Calculated results with some random noise added

| compound | case | theory | remark | (0/2+) charge transition level above the VBM [eV] |
|---|---|---|---|---|
| zincite (zinc oxide) | Sn(Zn)–Sn(Zn) complex | approximate HSE06 | at or just beyond a band edge in HSE06 | 2.62 |